At the ML-r²SCAN level, YAu₂NiB [P4/mmm] shows an absorptive part of the interband relative permittivity at 0.5 eV of 52.

At the ML-r²SCAN level, Te₃C₂S [P4/mmm] shows an absorptive part of the interband relative permittivity at 0.5 eV of 12.2.

According to ML-r²SCAN, S2Rh8Ge [Amm2] has an absorptive part of the interband relative permittivity at 0.5 eV of 101.

At the ML-r²SCAN level, CaSc₄Rh₅ [P4/mmm] shows an absorptive part of the interband relative permittivity at 0.5 eV of 80.

According to ML-r²SCAN, YSb₃Au₄ [I4/mmm] has an absorptive part of the interband relative permittivity at 0.5 eV of 85.

According to ML-r2SCAN+rVV10, Y₆GaSe₄ [Cmcm] has an absorptive part of the interband relative permittivity at 0.5 eV of 62.

At the ML-r²SCAN level, La₄Sn₂Te₁₁Ir₂Pd [C2/m] shows an absorptive part of the interband relative permittivity at 0.5 eV of 14.8.

At the ML-r²SCAN level, La₆Y₂Ni [I4/mmm] shows an absorptive part of the interband relative permittivity at 0.5 eV of 87.

According to ML-r²SCAN, CaTi₈ [I4/mmm] has an absorptive part of the interband relative permittivity at 0.5 eV of 62.

According to ML-r²SCAN, ZnInCoPd [P4/nmm] has an absorptive part of the interband relative permittivity at 0.5 eV of 45.2.

At the ML-r²SCAN level, Hf₂Ni₂Rh₄B [P2/m] shows an absorptive part of the interband relative permittivity at 0.5 eV of 33.6.

According to ML-r²SCAN, AlZnGa₃Fe [P2₁/m] has an absorptive part of the interband relative permittivity at 0.5 eV of 61.

At the ML-r2SCAN+rVV10 level, La₃GeBi₂S₂ [P-31m] shows an absorptive part of the interband relative permittivity at 0.5 eV of 11.8.

According to ML-r²SCAN, Ca₂Ni₃GeAs₄ [P-4m2] has an absorptive part of the interband relative permittivity at 0.5 eV of 67.

According to ML-r²SCAN, Hf₂PdZn₃ [P6/mmm] has an absorptive part of the interband relative permittivity at 0.5 eV of 57.

According to ML-r²SCAN, Al₂ZnNi₃Sb₃Pd₃ [Pmm2] has an absorptive part of the interband relative permittivity at 0.5 eV of 67.

According to ML-r²SCAN, Ga₂SiMo₃As₂Pd₁₂Rh₄ [R-3m] has an absorptive part of the interband relative permittivity at 0.5 eV of 76.

According to ML-r²SCAN, BaLa₆Ge₄ [P-6m2] has an absorptive part of the interband relative permittivity at 0.5 eV of 34.4.

According to ML-r²SCAN, TmNiSn [P-62m] has an absorptive part of the interband relative permittivity at 0.5 eV of 10.3.

According to ML-r2SCAN+rVV10, Ag2CdSnS4 [Pm] has an absorptive part of the interband relative permittivity at 0.5 eV of 1.92.

At the ML-r²SCAN level, NiCu₅ [I4/mcm] shows an absorptive part of the interband relative permittivity at 0.5 eV of 45.3.

According to ML-r²SCAN, SrLaCu₄ [Immm] has an absorptive part of the interband relative permittivity at 0.5 eV of 62.

At the ML-r²SCAN level, SmV₁₂Ga₃Sn₆Ir₁₉ [I-42m] shows an absorptive part of the interband relative permittivity at 0.5 eV of 34.9.

According to ML-r²SCAN, La2Rh4PdSc3 [P-4m2] has an absorptive part of the interband relative permittivity at 0.5 eV of 62.

According to ML-r²SCAN, ZrRh₄Pt₇ [P-1] has an absorptive part of the interband relative permittivity at 0.5 eV of 199.

At the ML-r²SCAN level, SrAgAlSn2 [I-4m2] shows an absorptive part of the interband relative permittivity at 0.5 eV of 32.6.

According to ML-r²SCAN, Ti₆RuSb₂ [P-62m] has an absorptive part of the interband relative permittivity at 0.5 eV of 61.

At the ML-r2SCAN+rVV10 level, Pd₃S₄ [R-3m] shows an absorptive part of the interband relative permittivity at 0.5 eV of 42.4.

According to ML-r²SCAN, ZrNbAlSi3 [Amm2] has an absorptive part of the interband relative permittivity at 0.5 eV of 38.5.

At the ML-r²SCAN level, Nb₅Hg₁₀Mo₃W₁₈ [Immm] shows an absorptive part of the interband relative permittivity at 0.5 eV of 61.

According to ML-r²SCAN, MnRh₅Ag₄ [P4/mmm] has an absorptive part of the interband relative permittivity at 0.5 eV of 113.

At the ML-r²SCAN level, PtZn₂Pd₆ [Immm] shows an absorptive part of the interband relative permittivity at 0.5 eV of 107.